VCoSi on CdSe(0001) by ML-r²SCAN → interface energy 1.45 J/m²
Ag3VSe2S2 in #35, vanadium vacancy (Vac_V) by ML-DD-RSH-CAM (remark: further charges may be stable) → transition level above valence band (0/-1) 1.12 eV
interface between Sb(0001) and ZrO2(101) (tetragonal zirconia structure) by ML-r2SCAN+rVV10 with HSE06 band edges → electron barrier 1.91 eV
CaCuInTe3 in #1 by ML-HSE06 → predicted band gap 1.55 eV
NdAlO in #129, (101)-oriented surface by ML-r²SCAN → work function 2.81 eV
MgSc2Co8As3 in #225 by ML-r²SCAN (remark: without LO-TO splitting) → top optical phonon 345 cm-1
amorphous S86Ge14 by an ML model of a learned potential → density 2.17 g/cm³
Ca2CuO2Cl in #166 by ML-r²SCAN → predicted band gap 3.11 eV
BiHNiSe3 in #11 by ML-HSE06 → predicted band gap 0.70 eV
CaWS4 in P21/c by ML-r2SCAN+rVV10 → bulk modulus 24.4 GPa
F-43m AlAs(110) covered by P6_3/mmc Os(10-10) by ML-r2SCAN+rVV10 (remark: this method failed a lab check) → work of separation 3.04 J/m²
SnH2P3O10·2H2O in #13 by ML-r2SCAN+rVV10 → hole mass 8.4 m_e
NaLuMo2O8 in #19, (010)-oriented surface by ML-r²SCAN → surface energy 0.43 J/m2
Zr2Pd3Ag in #99, (110)-oriented surface by an ML model of the study of adsorption in HSE06+D4 (starting from r2SCAN's structures) → adsorption energy of O by HSE06+D4 -1.39 eV
Fm-3m VN(100)/R-3m Ba3P2O8(0001) by ML-r2SCAN+rVV10 with HSE06 band edges (remark: this method failed a lab check) → electron barrier 4.48 eV
NbB in #63, neutral B vacancy (V_B), B-rich by ML-r²SCAN → defect formation energy 3.02 eV
Mg2Pt2Sn in P42/mnm by ML-PBEsol → shear modulus 36.8 GPa
Rb3SbSe3 in P213, (221) surface, from the bulk band edges by ML-r2SCAN+rVV10 → ionization energy 4.23 eV
Na2MgGeS4 in I-4, (100) surface by ML-r²SCAN → surface energy 0.49 J/m2
largely disordered MoTl on amorphous ZrO2 by ML-r²SCAN (remark: a learned potential made the glass) → unrelaxed work of separation 0.95 J/m²
AuHg2GaS4 in #82 by ML-QSGW → predicted band gap 0.85 eV
junction between β-Al0.75In0.25GaO3 and β-Al1.25In0.25Ga0.5O3 on β-Al0.5Ga1.5O3(001) by an ML model of a dielectric-dependent hybrid + SOC (remark: this method failed a lab check) → electron barrier from the first layer into the second 0.23 eV
BiAlF6 in #148 by ML-r²SCAN → energy of formation -3.21 eV/atom
amorphous Sb26Ge28Si11Se35 by ML-r2SCAN+rVV10 (remark: a learned potential made the glass) → density 4.84 g/cm³